Machine-learning estimates, not calculations

| Compound | Symmetry | Case | Method | Binding energy (positive if they attract) (Sn_Hf(-2) + Ta_Hf(-1) → Sn_Hf–Ta_Hf(-3)) [eV] |
|---|---|---|---|---|
| HfO2 | Pca21 | Sn on Hf's site next to Ta on Hf's site | estimated DFT-HSE06 | -0.05 |